Estimated by a model fitted to DFT

{"formula": "trigonal SiTe2(01-11) on cubic TiW(110) [bcc (110)]", "xc": "ML-r2SCAN+rVV10", "W_sep [J/m^2]": 3}
{"formula": "tetragonal TiGa3(112) on cubic ScS(100)", "xc": "ML-r2SCAN+rVV10", "W_sep [J/m^2]": 1.7}
{"formula": "tetragonal CuAu(001) on cubic AlAs(110)", "xc": "ML-r2SCAN+rVV10", "remark": "this method failed a lab check: work of separation", "W_sep [J/m^2]": 1.9}
{"formula": "fcc Pd(100) on hexagonal MoS2(0001)", "xc": "ML-r2SCAN+rVV10", "remark": "this method failed a lab check: work of separation", "W_sep [J/m^2]": 1.7}
{"formula": "TiO2(100) (P4_2/mnm) on MoSi2-type OsAl2(101)", "xc": "ML-r2SCAN+rVV10", "W_sep [J/m^2]": 1.8}
{"formula": "Fd-3m HfMo2(110) on R-3c LaCuO3(10-14)", "xc": "ML-r2SCAN+rVV10", "W_sep [J/m^2]": 5.9}
{"formula": "Heusler Co2MnSn(111) on trigonal CaCd2Sb2(0001)", "xc": "ML-r2SCAN+rVV10", "remark": "this method failed a lab check: work of separation", "W_sep [J/m^2]": 2.1}
{"formula": "hexagonal Tm(0001) on hexagonal Nb2AlC(10-10)", "xc": "ML-r2SCAN+rVV10", "W_sep [J/m^2]": 2.8}
{"formula": "Sr(001) on VC(001) (rock salt structure)", "xc": "ML-r2SCAN+rVV10", "remark": "this method has passed no lab check, and failed one on pairs that react", "W_sep [J/m^2]": 1.5}
{"formula": "Pnma Pd3B(001) on P63/mmc Tb(0001)", "xc": "ML-r2SCAN+rVV10", "W_sep [J/m^2]": 3.7}
{"formula": "interface between Ag(111) and B-terminated ScB2(0001)", "xc": "ML-r2SCAN+rVV10", "remark": "this method has passed no lab check, and failed one on pairs that react", "W_sep [J/m^2]": 2.9}
{"formula": "P63/mmc Co(0001) on P-3m1 SrMg2Sb2(10-11)", "xc": "ML-r2SCAN+rVV10", "remark": "this method failed a lab check: work of separation", "W_sep [J/m^2]": 1.5}
{"formula": "B2 TiRe(100) on tetragonal CuInS2(110)", "xc": "ML-r2SCAN+rVV10", "remark": "this method failed a lab check: work of separation", "W_sep [J/m^2]": 2.7}
{"formula": "L12 VIr3(110) on cubic TmMg(100)", "xc": "ML-r2SCAN+rVV10", "W_sep [J/m^2]": 4.9}
{"formula": "cubic PdCu3(110) on orthorhombic InGaN2(010) [wurtzite (10-10)]", "xc": "ML-r2SCAN+rVV10", "remark": "this method failed a lab check: work of separation", "W_sep [J/m^2]": 2.3}
{"formula": "P42/mnm RuO2(100) on Pm-3m TlCl(110)", "xc": "ML-r2SCAN+rVV10", "remark": "this method failed a lab check: work of separation", "W_sep [J/m^2]": 0.6}
{"formula": "rhombohedral RbLaSe2(0001) on 4H-CdBr2(0001)", "xc": "ML-r2SCAN+rVV10", "W_sep [J/m^2]": 0.1}
{"formula": "Im-3m W(110) on R-3c Fe2O3(01-12)", "xc": "ML-r2SCAN+rVV10", "remark": "this method failed a lab check: work of separation", "W_sep [J/m^2]": 2.6}
{"formula": "Fm-3m ZrO2(110) on F-43m AlAs(110)", "xc": "ML-r2SCAN+rVV10", "W_sep [J/m^2]": 1.3}
{"formula": "cubic PbTe(111) on rhombohedral In6WO12(0001)", "xc": "ML-r2SCAN+rVV10", "W_sep [J/m^2]": 0.5}
{"formula": "cubic Co2MnGa(110) on zircon-type CaCrO4(101)", "xc": "ML-r2SCAN+rVV10", "remark": "this method failed a lab check: work of separation", "W_sep [J/m^2]": 1.5}
{"formula": "cubic MgPd(110) on cubic GaSb(100)", "xc": "ML-r2SCAN+rVV10", "remark": "this method failed a lab check: work of separation", "W_sep [J/m^2]": 1.8}
{"formula": "hexagonal Nb2GaC(0001) on tetragonal Ti5Se4(110)", "xc": "ML-r2SCAN+rVV10", "W_sep [J/m^2]": 2.4}
{"formula": "P63/mmc Be(0001) on R-3m RbYS2(0001)", "xc": "ML-r2SCAN+rVV10", "remark": "this method failed a lab check: work of separation", "W_sep [J/m^2]": 0.4}